Surrogate-model predictions

Compound, Symmetry, Case, Functional, Remark, Result
α-alumina, R-3c, complex of arsenic replacing aluminum and a vanadium interstitial, estimated HSE06, shallow levels aren't counted, transition level below conduction band (+2/+1) 4.21 eV
hafnium silicate, I41/amd, Lu_Hf-Ti_Si, estimated HSE06, shallow levels aren't counted, transition level below conduction band (-1/-2) 2.08 eV